{"formula": "Lu3Mg6Sc3AgAu", "sg": "No. 63", "xc": "ML-r²SCAN", "plasma frequency [eV]": 2.61}
{"formula": "amorphous TiO2-GeO2-ZnO (36 mol% GeO2 and 25 mol% ZnO, balance TiO2)", "xc": "ML-r²SCAN", "remark": "a learned potential made the glass", "static relative permittivity εr": 14.9}
{"formula": "ZrSiSe4 (001)", "sg": "No. 10", "xc": "ML-r2SCAN+rVV10", "surface formation energy [J/m2]": 0.14}
{"formula": "nickel barium palladium boride NiBaPd6B", "sg": "No. 216", "case": "(111) face", "xc": "ML-GGA-PBEsol", "surface formation energy [J/m2]": 1.26}
{"formula": "SmIrBi2", "sg": "Cmcm", "xc": "ML-r²SCAN", "remark": "4f levels left out", "predicted Eg [eV]": 0.00}
{"formula": "Li3BAs2", "sg": "C2/c", "case": "at 300 K", "xc": "ML-r2SCAN+rVV10", "κL (isotopically pure) [W/m-K]": 1.76}
{"formula": "Fm-3m HfO2(111) on C2/m Zn2V2O7(111)", "xc": "ML-r2SCAN+rVV10 with HSE06 band edges", "ΔEv (film relative to the substrate) [eV]": 0.30}
{"formula": "Ge2Ni3Sn", "sg": "No. 8", "xc": "ML-r2SCAN+rVV10", "bulk modulus K [GPa]": 140}